amorphous Co91Si9 oxide | ML-r2SCAN+rVV10 (remark: a learned potential made the glass) | formation energy -1.72 eV/atom
Hf2Au2O5 in C2, #5 | ML-PBEsol | shear modulus 45.3 GPa
strontium chromate(VI) (SrCrO4) in Cmcm, #63, (112)-oriented surface | ML-r2SCAN | ionization energy 7.27 eV
In4ZnAs4S in R3m, #160, Li substitutional on Zn (Li_Zn), under the most favorable growth conditions for the defect | ML-r2SCAN with HSE06 band edges (remark: further charges may be stable) | formation energy with Fermi level in mid gap 0.32 eV
ZrZnK2S4 in Cm, #8, neutral vacancy on the Zr sublattice (V_Zr), μ_Zr at the Zr-rich limit | ML-r2SCAN+rVV10 | defect formation energy 7.88 eV
LaSi2N2 in P3112 | ML-r2SCAN | phonon-limited resistivity at 300 K 50 μΩ cm
Al3Ga2Ba in P6/mmm, #191 | ML-r2SCAN | phonon-limited resistivity at 300 K 18.2 μΩ cm
amorphous SiO2/HfO2 gate stack with 10.9×10¹⁴ cations/cm² in its 50% Ag–50% Lu oxide dipole layer | ML-r2SCAN (remark: a learned potential made the glass; this method failed a lab check; the HfO2 is largely crystalline) | threshold shift -0.804 V